{"formula": "Tl3Ni on amorphous ZrO2", "xc": "ML-r²SCAN", "remark": "a learned potential made the glass", "unrelaxed work of separation [J/m²]": 0.3}
{"formula": "ZnGeF₆", "sg": "R-3, #148", "case": "v_Zn⁰, zinc-rich environment", "xc": "ML-r²SCAN", "formation energy [eV]": 10.6}
{"formula": "Hf₄Mg₄Ga₄CoAg (10-1)", "sg": "P2₁/m, #11", "xc": "an ML model of the study of adsorption in HSE06+D4 (starting from r²SCAN's structures)", "adsorption energy of H by HSE06+D4 [eV]": -0.9}
{"formula": "amorphous lutetium aluminum strontium oxynitride (Lu₀.₈₄Al₀.₁₁Sr₀.₀₅O₁.₁₁N₀.₂₄₄)", "xc": "ML-r²SCAN+rVV10", "remark": "a learned potential made the glass", "Young's modulus [GPa]": 116}
{"formula": "HgCd₂Se₃", "sg": "Cc, #9", "case": "Li_Hg", "xc": "ML-HSE06", "remark": "further charges may be stable", "transition level above valence band (0/-1) [eV]": 0.0}
{"formula": "Sc15In10Ni3Pd2S40", "sg": "I-4m2", "xc": "ML-r²SCAN", "static dielectric constant": 18}
{"formula": "ThSn", "sg": "Pnma", "case": "(121) surface", "xc": "ML-r²SCAN+rVV10", "surface energy [J/m2]": 1.1}
{"formula": "Ir₃Pd₃Sc", "sg": "P-62m, #189", "xc": "ML-r²SCAN+rVV10", "shear modulus [GPa]": 89}
{"formula": "amorphous silicon aluminum zirconium oxynitride (Si₀.₆₇Al₀.₂₁Zr₀.₁₂O₁.₁₁₁N₀.₅₂₃)", "xc": "ML-r²SCAN+rVV10", "remark": "a learned potential made the glass", "density [g/cm³]": 3.1}
{"formula": "amorphous Si₀.₈₂Ta₀.₁₈O₂.₀₉", "xc": "ML-r²SCAN", "remark": "a learned potential made the glass", "static dielectric constant": 5.2}
{"formula": "Pt₃Sn(111)/TiS₃ monolayer", "xc": "ML-r²SCAN+rVV10 with HSE06 band edges", "remark": "this method failed a lab check", "electron barrier [eV]": 0.2}
{"formula": "WMo₂GaSi₅", "sg": "Pmm2, #25", "xc": "ML-r²SCAN, quasi-harmonic to first order", "mean linear thermal expansion at 300 K by r2SCAN [10⁻⁶/K]": 7}